ML estimates for possibly hypothetical materials (not simulated directly):

crystal; symmetry; method; bulk modulus B [GPa]
Al₃F₁₂Zn; P1̄; ML-r2SCAN; 48.5